Estimated by a model fitted to DFT

Calculations on the vacancy–N complex (V_Hf–Nᵢ) in baddeleyite-type HfO₂ with surrogate hybrid DFT (HSE06) (remark: shallow levels aren't counted) yield a transition level above valence band (+1/-1) of 1.95 eV.